Machine-learning estimates, not calculations

Hf0.5Zr0.5O2 in hafnia's polar orthorhombic form, with Hf and Zr in alternate (001) planes, complex of a single Ta atom replacing Hf and the Ti_Hf substitutional defect at nearest-neighbour separation
functional: ML-HSE06
remark: shallow levels aren't counted
+1/0 charge-state transition energy above the VBM: 3.56 eV

bixbyite Sc2O3, Si atom occupying an O site beside Mo in place of one Sc atom
functional: surrogate HSE06
remark: shallow levels aren't counted
ε(+8/+7) referenced to the valence band edge: 1.29 eV

diamond cubic Si (Fd-3m), interstitial Cl next to interstitial vanadium (V, which isn't a vacancy)
functional: ML-HSE06
remark: shallow levels aren't counted
E(2+/+) - E_VBM: 0.43 eV

bulk hexagonal BN, W on the B sublattice adjacent to Ga on the B sublattice
functional: estimated HSE06
remark: shallow levels aren't counted
E(+1/0) − E_VBM: 3.53 eV

bixbyite Y2O3, complex of Ba replacing an Y atom and a Hf atom occupying an Y site
functional: estimated HSE06
remark: shallow levels aren't counted
transition level above valence band (+1/0): 0.62 eV

rutile SnO2, C interstitial as a nearest neighbour of the Te_O substitutional defect
functional: ML-estimated HSE06
remark: shallow levels aren't counted
thermodynamic +2/0 level above the valence band: 2.52 eV

rutile GeO2, Sb substituting for Ge paired with a C_i interstitial
functional: ML-estimated HSE06
remark: shallow levels aren't counted
location of ε(+2/+1) above the valence band edge: 2.39 eV

monoclinic ZrO2, F_O-P_Zr complex
functional: ML-predicted HSE06
remark: shallow levels aren't counted
(0/-2) level measured from the valence band maximum: 4.67 eV

β-Ga2O3, nearest-neighbour configuration of Fe at a site normally held by Ga and the Si_Ga substitutional defect
functional: ML-predicted HSE06
remark: shallow levels aren't counted
location of ε(+2/+1) above the valence band edge: 0.39 eV

2H-WSe2 (P63/mmc), Re_W-Te_Se pair
functional: ML-predicted HSE06
remark: shallow levels aren't counted
(+1/0) level measured from the valence band maximum: 1.07 eV

α-quartz silica (P3221, #154), complex of a vanadium interstitial defect and Sn at the Si position
functional: ML-estimated HSE06
remark: shallow levels aren't counted
transition level above valence band (+1/0): 4.6 eV

α-Al2O3, first-neighbour pair formed by Mo substituting for Al and Ta on the Al sublattice
functional: surrogate HSE06
remark: shallow levels aren't counted
ε(-1/-2) referenced to the valence band edge: 7.31 eV